Surrogate-model predictions

α-quartz SiO<sub>2</sub>, F-on-O substitution adjacent to interstitial Be; estimated HSE06 hybrid DFT (remark: shallow levels aren't counted); transition level (+/−) above E<sub>v</sub>: 6.55 eV
Si<sub>2</sub>N<sub>2</sub>O (No. 36), Cl-on-O substitution adjacent to a Re-on-Si substitution; ML-predicted HSE06 hybrid DFT (remark: shallow levels aren't counted); acceptor level (0/−) above E<sub>v</sub>: 4.99 eV
ZrSiO<sub>4</sub> (No. 141), Li-on-Zr substitution adjacent to a N-on-O substitution; ML-estimated HSE06 hybrid DFT (remark: shallow levels aren't counted); transition level (4+/2+) above E<sub>v</sub>: 1.11 eV
BAs (F-43m), N migration by the interstitial mechanism, zinc-blende, charge 0; surrogate r2SCAN meta-GGA; migration barrier: 1.52 eV
diamond-cubic Ge (Fd-3m), interstitial Cr next to interstitial F; ML-HSE06 hybrid DFT; pair binding energy (Cr<sub>i</sub><sup>+</sup> + F<sub>i</sub><sup>-</sup> -> (Cr<sub>i</sub>-F<sub>i</sub>)<sup>0</sup>, energy cost of separating the pair): 0.68 eV
GaP, Zr<sub>i</sub> migration, q=+2; ML-r2SCAN meta-GGA; migration barrier: 1.73 eV
GaAs, Si-on-Ga substitution adjacent to a Ta-on-Ga substitution; ML-HSE06 hybrid DFT; pair binding energy (neutral pair from neutral constituents, energy cost of separating the pair): 0.09 eV
AlN, interstitial Be adjacent to interstitial C; estimated HSE06 hybrid DFT; pair binding energy (Fermi energy at the valence band edge, energy cost of separating the pair): -3.12 eV
Si, substitutional C dopant adjacent to a substitutional Cl dopant; surrogate HSE06 hybrid DFT; pair binding energy (C<sub>Si</sub><sup>0</sup> + Cl<sub>Si</sub><sup>0</sup> + e⁻ -> (C<sub>Si</sub>-Cl<sub>Si</sub>)<sup>-</sup>, energy cost of separating the pair): 1.3 eV
SrTiO<sub>3</sub> (No. 140), Al<sub>i</sub> migration, tetragonal, q=+1; ML-r2SCAN meta-GGA; migration barrier: 1.23 eV
Y<sub>3</sub>Al<sub>5</sub>O<sub>12</sub> (No. 230), Bi<sub>i</sub> migration, garnet, q=+3; ML-predicted HSE06 hybrid DFT; migration barrier: 1.52 eV
zinc-blende InP (F-43m), As on In's site next to As on In's site; ML-HSE06 hybrid DFT (remark: shallow levels aren't counted); donor level (+/0) above E<sub>v</sub>: 0.91 eV
monoclinic HfO<sub>2</sub>, interstitial Cu adjacent to interstitial F; ML-estimated HSE06 hybrid DFT (remark: shallow levels aren't counted); donor level (+/0) above E<sub>v</sub>: 2.62 eV
wurtzite ZnO (P63mc), Cu on Zn's site next to Sc on Zn's site; ML-predicted HSE06 hybrid DFT (remark: shallow levels aren't counted); donor level (+/0) above E<sub>v</sub>: 2.23 eV
YOF (R-3m), Be migration by the interstitial mechanism, rhombohedral, charge +2; estimated r2SCAN meta-GGA; migration barrier: 1.36 eV
α-Al<sub>2</sub>O<sub>3</sub> (No. 167), Li-on-Al substitution adjacent to interstitial Fe; surrogate HSE06 hybrid DFT; pair binding energy (Li<sub>Al</sub><sup>2-</sup> + Fe<sub>i</sub><sup>+</sup> -> (Li<sub>Al</sub>-Fe<sub>i</sub>)<sup>-</sup>, energy cost of separating the pair): 1.43 eV